Approximate values: calculated results with some random noise added.

For a N–Al defect pair (NC–AlC) in diamond (carbon), the lowest obtained energy ΔE<sub>min</sub> at 2.95 Å defect spacing and charge 0, measured from the closest-pair configuration expected from approximate r2SCAN is about 2.57 eV.
Within approximate r2SCAN+rVV10 with HSE06 band edges, the valence band discontinuity ΔE<sub>v</sub> (positive if higher in AcOBr) for the tetragonal AcOBr (001)/tetragonal InGaSb<sub>2</sub> (001) [zincblende (100)] interface comes to about -3.5 eV.
The entry for GaAs0.6875Sb0.3125/AlAs0.625Sb0.375 on AlAs0.625Sb0.375(110) records the approximate HSE06 + SOC valence band discontinuity ΔE<sub>v</sub> (positive if higher in GaAs<sub>0.6875</sub>Sb<sub>0.3125</sub>) as 0.4 eV.
For the Si<sub>0.5</sub>Ge<sub>0.5</sub>/Si(110) interface containing H interstitials (1.19×10¹⁴ per cm²) (remark: the alloy is an ordered stand-in), approximate r2SCAN gives the ΔE<sub>seg</sub> (Si<sub>0.5</sub>Ge<sub>0.5</sub> bulk → interface) as about 0.03 eV.
As for F on O's site next to N on O's site in anatase TiO2 (I41/amd), the pair binding energy for neutral defects (positive means attraction) with approximate HSE06 comes out at 2.6 eV.
Note on a Sc–Cl defect pair (ScSi–ClC) in 4H-carborundum: lowest obtained energy ΔE<sub>min</sub> at 4.4 Å defect spacing and charge +2, measured from the closest-pair configuration with approximate r2SCAN is about 1.4 eV.
Our approximate r2SCAN estimate of the metastable (2+/1+) double donor level above the valence band for a Ti–C defect pair (TiGa–CO) in monoclinic gallium sesquioxide is 0.63 eV.
When Ta migration by the interstitial mechanism in YF3 (Pnma, orthorhombic, charge +5) (remark: The lowest form's or the saddle's largest moves, in the smaller cell and then in HSE06, add up to over 0.8 Å, so HSE06's value is less sure) is treated with approximate HSE06, the energy barrier for migration along [0 1 0] is about 1.7 eV.
In this work, the metastable (0/1-) acceptor level below the conduction band for a vacancy–Hf defect pair (VLa–HfLa) in hexagonal lanthanum sesquioxide at the approximate HSE06 level is about 2.95 eV.
Within approximate HSE06, the energy of the highest-lying transition state in which the impurity atom moves for Ti migration by the vacancy mechanism in HfO2 (P21/c, monoclinic, on Hf's site, paired with a vacancy of Hf, charge -4) comes to 3.0 eV.
Evaluating the E<sub>m</sub> (3D) for migration of the Pt interstitial in fluorite-type calcium difluoride (Fm-3m, neutral charge state) with approximate r2SCAN gives about 1.1 eV.
For substitutional C on Ge or Si sites at the Si<sub>0.5</sub>Ge<sub>0.5</sub>/Si(001) interface (1.69×10¹⁴ per cm²) (remark: the alloy is an ordered stand-in), approximate r2SCAN gives the change in the band discontinuities (Si<sub>0.5</sub>Ge<sub>0.5</sub> minus silicon) as about 0.0 eV.
For reference, the approximate r2SCAN+rVV10 work per unit area to separate the interface into two free surfaces for hexagonal Ta<sub>4</sub>AlC<sub>3</sub> (0001)/cubic LaTe (100) is about 1.68 J/m^2.
Based on approximate r2SCAN (Ansatz, on a learned potential's structure, mesh ang: 24), the average segregation energy per defect for a Σ9(221) boundary in iridium with its spacious atomic site left vacant is estimated at about -1.51 eV.
With exchange and correlation described by approximate r2SCAN, the unrelaxed interfacial separation energy per unit area for Ag3Cr on amorphous SiO2 (remark: a learned potential made the glass) is 0.65 J/m^2.
As for a C–C defect pair (CGe–CGe) in α-germanium, the pair binding energy for C<sub>Ge</sub><sup>0</sup> + C<sub>Ge</sub><sup>0</sup> ⇌ (C<sub>Ge</sub>–C<sub>Ge</sub>)<sup>0</sup> (positive means attraction) with approximate r2SCAN comes out at -1.47 eV.
